{"formula": "La-Zn-Ir compound La3ZnIr", "sg": "C2/m", "xc": "ML-DFT (r2SCAN)", "interconnect figure of merit ρλ [×10⁻¹⁶ Ω m²]": 27.0}
{"formula": "MoS3", "sg": "Pc", "xc": "ML-DFT (r2SCAN)", "magnitude of the hydrostatic piezoelectric strain constant [pC/N]": 2.59}
{"formula": "Ga27Sb25N2", "sg": "P1", "xc": "ML-DFT (r2SCAN)", "magnetization M [Bohr magnetons per atom]": 0.000}
{"formula": "Y-Zn-Al compound Y3ZnAl3", "sg": "R3", "xc": "ML-DFT (r2SCAN)", "elastic modulus c12 [GPa]": 42}